Estimated by a model fitted to DFT

| compound | space group | system | theory | remark | result |
|---|---|---|---|---|---|
| o-HfO$_2$ | Pca2$_1$, orthorhombic | Mn$_\text{Hf}$-H$_\text{i}$ complex | estimated HSE06 hybrid DFT | shallow levels aren't counted | transition level above valence band (-2/-3) 4.58 eV |
| 3C-CSi | F$\bar{4}$3m, cubic | diffusion of interstitial Zr, charge state +1 | ML-predicted r2SCAN meta-GGA | - | migration barrier 1.96 eV |
| cubic diamond (C) | - | Al$_\text{C}$-Pd$_\text{C}$ complex | ML-predicted HSE06 hybrid DFT | - | binding energy (positive if they attract) (Al_C(+1) + Pd_C(+1) → Al_C–Pd_C(+2)) 4.02 eV |
| rutile O$_2$Sn | P4$_2$/mnm, tetragonal | Mo$_\text{Sn}$-N$_\text{O}$ complex | ML-HSE06 hybrid DFT | - | binding energy (positive if they attract) (Mo_Sn(+2) + N_O(0) → Mo_Sn–N_O(+2)) 0.22 eV |
| cubic O$_3$Y$_2$ | Ia$\bar{3}$, cubic | Ti$_\text{Y}$-Be$_\text{i}$ complex | ML-estimated HSE06 hybrid DFT | - | binding energy (positive if they attract) (Fermi level at the conduction band's bottom) 0.45 eV |
| bixbyite In$_2$O$_3$ | - | La$_\text{In}$-Mn$_\text{i}$ complex | ML-predicted HSE06 hybrid DFT | - | binding energy (positive if they attract) (La_In(0) + Mn_i(0) → La_In–Mn_i(0)) 0.15 eV |
| wurtzite BeO | - | As$_\text{O}$-Sr$_\text{Be}$ complex | estimated HSE06 hybrid DFT | shallow levels aren't counted | transition level above valence band (+1/0) 3.34 eV |
| theta-Al$_2$O$_3$ | - | F$_\text{O}$-P$_\text{Al}$ complex | ML-HSE06 hybrid DFT | - | binding energy (positive if they attract) (between neutral defects) 1.85 eV |